PrKGeSe₄ (No. 123) was studied in ML-r2SCAN and r2SCAN+rVV10, where its low-frequency dielectric constant equals 10.5.
Within ML-DFT-r2SCAN, Hf2Ta5C4 (P-3m1) is found to have a ΔHf of -0.75 eV atom⁻¹.
Within ML-r2SCAN with hybrid band edges, Al₀.₉Sn₀.₁O₁.₁₃N₀.₂₈ on InAs (remark: a learned potential made the glass; this method failed a lab check) is found to have a conduction-band offset (Al₀.₉Sn₀.₁O₁.₁₃N₀.₂₈ minus InAs) of 2.40 eV.
Within ML-DFT-r2SCAN, a (100)-oriented PuTl₂Rb₃O₆ surface (No. 12) is found to have an ionisation energy of 3.68 eV.